Estimated by a model fitted to DFT

We ran ML-estimated r²SCAN+rVV10 on Im-3m Ta(110) deposited on P4/nmm BaHBr(001) (remark: this method failed a lab check: work of separation) and found that its work of separation (WoS) is 0.62 J m-2. We ran ML-estimated r²SCAN+rVV10 on P-62m Pt₂Ge(10-10) deposited on P4₁32 Ta₃Al₂C(100) and found that its work of separation (WoS) is 4.73 J m-2. When Pnma CaZrO₃(010) deposited on F-43m ZnSe(110) is calculated with ML-estimated r²SCAN+rVV10, the work of separation (WoS) is 0.86 J m-2. We ran ML-estimated r²SCAN+rVV10 on Pa-3 PdAs₂(111) deposited on Pm-3m LuPd(111) and found that its work of separation (WoS) is 3.6 J m-2. When Fm-3m DyH₂(110) deposited on R-3m B₆O(01-12) is calculated with ML-estimated r²SCAN+rVV10 (remark: this method failed a lab check: work of separation), the work of separation (WoS) is 2.96 J m-2. We ran ML-estimated r²SCAN+rVV10 on Fm-3m Cu(100) deposited on P-42₁m BaS₃(100) (remark: this method failed a lab check: work of separation) and found that its work of separation (WoS) is 1.75 J m-2. We ran ML-estimated r²SCAN+rVV10 on an Ag(111) coating on LiTaO₃(11−20) (remark: this method failed a lab check: a work of adhesion's change between two substrates) and found that its interfacial cleavage energy is 0.68 J m-2. When Pnma YF3(111) on P42/mnm GeO2(100) is calculated with ML-estimated r²SCAN+rVV10, the work of separation (WoS) is 0.62 J m-2. We ran ML-estimated r²SCAN+rVV10 on I4₁md NbP(103) deposited on Immm RbO(011) (remark: this method failed a lab check: work of separation) and found that its work of separation (WoS) is 0.5 J m-2. We ran ML-estimated r²SCAN+rVV10 on Im-3m Nb(100) on Fm-3m ZrO2(110) (remark: this method failed a lab check: work of separation) and found that its work of separation (WoS) is 2.19 J m-2. When R-3m Sr₃V₂O₈(0001) deposited on R-3m YOF(0001) is calculated with ML-estimated r²SCAN+rVV10, the work of separation (WoS) is 0.42 J m-2. When a Ce(001) coating on tetragonal zirconia-structured HfO₂(001) is calculated with ML-estimated r²SCAN+rVV10 (remark: this method failed a lab check: a work of adhesion's change between two substrates), the interfacial cleavage energy is 1.99 J m-2. We ran ML-estimated r²SCAN+rVV10 on C2/m Sr₂Ru₃O₁₀(100) deposited on R-3m PdCoO₂(0001) and found that its work of separation (WoS) is 2.1 J m-2. When P6₃/mmc Ti₃SiC₂(0001) deposited on I4₁/a CaZnF₄(101) is calculated with ML-estimated r²SCAN+rVV10 (remark: this method failed a lab check: work of separation), the work of separation (WoS) is 3.02 J m-2. We ran ML-estimated r²SCAN+rVV10 on P42/mnm IrO2(100) on P63/mmc VP(10-10) and found that its work of separation (WoS) is 3.35 J m-2. We ran ML-estimated r²SCAN+rVV10 on Pm-3n Nb₃Sn(110) deposited on Fm-3m RbI(100) (remark: this method failed a lab check: work of separation) and found that its work of separation (WoS) is 0.58 J m-2. When P63/mmc Os(0001) on P3121 AlPO4(0001) is calculated with ML-estimated r²SCAN+rVV10 (remark: this method failed a lab check: work of separation), the work of separation (WoS) is 2.02 J m-2. We ran ML-estimated r²SCAN+rVV10 on I4/mmm XeF₂(101) deposited on P-1 In₄Sn₃O₁₂(001) and found that its work of separation (WoS) is 0.52 J m-2. When P2₁/c Pt₅Se₄(001) deposited on Pnma Pd₃B(001) is calculated with ML-estimated r²SCAN+rVV10, the work of separation (WoS) is 1.69 J m-2. When I4₁/amd YPO₄(100) deposited on P4₂/mnm MgF₂(100) is calculated with ML-estimated r²SCAN+rVV10, the work of separation (WoS) is 0.83 J m-2. When Pnma HfSi(210) deposited on Fm-3m LaMg₃(100) is calculated with ML-estimated r²SCAN+rVV10, the work of separation (WoS) is 2.12 J m-2. When P4₂/mnm IrO₂(100) deposited on P4₂/mnm SnO₂(110) is calculated with ML-estimated r²SCAN+rVV10 (remark: this method failed a lab check: work of separation), the work of separation (WoS) is 1.81 J m-2. We ran ML-estimated r²SCAN+rVV10 on Cmcm ZrGe2(010) on Pm-3m Ca3SnO(110) (remark: this method failed a lab check: work of separation) and found that its work of separation (WoS) is 1.36 J m-2. We ran ML-estimated r²SCAN+rVV10 on a Ga(010) coating on LiTaO₃(10−10) (remark: this method failed a lab check: a work of adhesion's change between two substrates) and found that its interfacial cleavage energy is 0.74 J m-2.